Machine-learning estimates, not calculations

BaO-ended cubic perovskite-type BaSnO3(001) covered by Al(111); ML-r2SCAN+rVV10 (remark: this method failed a lab check: a work of adhesion's change between two substrates); work of interfacial separation per unit area 1.1 J/m2
tetragonal MoSi2(001)/Pu2C3-type Y2C3(110); ML-r2SCAN+rVV10; interface separation energy 2.7 J/m2
tetragonal CoSn2(110)/rhombohedral Ba2PCl(01-12); ML-r2SCAN+rVV10 (remark: this method failed a lab check: work of separation); interface separation energy 1 J/m2
cubic LaSe(100)/orthorhombic YCuS2(100); ML-r2SCAN+rVV10 (remark: this method failed a lab check: work of separation); interface separation energy 0.8 J/m2
P4/mbm V3B2(110) on P-3m1 Nd2O2Se(01-11); ML-r2SCAN+rVV10 (remark: this method failed a lab check: work of separation); interface separation energy 2.1 J/m2
hexagonal AuSn(10-11)/bcc V(100); ML-r2SCAN+rVV10; interface separation energy 3.2 J/m2
anti-ThCr2Si2-type Gd2BiO2(101)/tetragonal Sn(110); ML-r2SCAN+rVV10; interface separation energy 0.7 J/m2
orthorhombic PdSi(101)/cubic CoGa(110); ML-r2SCAN+rVV10; interface separation energy 2.7 J/m2
cubic ZrN(100)/pyrite-type RuTe2(100); ML-r2SCAN+rVV10 (remark: this method failed a lab check: work of separation); interface separation energy 1.7 J/m2
WC-type ZrTe(10-10)/hexagonal SrPd5(10-10); ML-r2SCAN+rVV10; interface separation energy 1.7 J/m2
tetragonal Mo3B2(110)/tetragonal FePt(101); ML-r2SCAN+rVV10; interface separation energy 4.8 J/m2
tetragonal Ta2Ni(211)/hexagonal GaN(10-10); ML-r2SCAN+rVV10 (remark: this method failed a lab check: work of separation); interface separation energy 3.5 J/m2